Properties predicted by machine learning for possibly hypothetical materials (not first-principles results)

TlHgGaF6 [P312] by ML-DFT (PBEsol) -> formation energy from the elements -2.07 eV per atom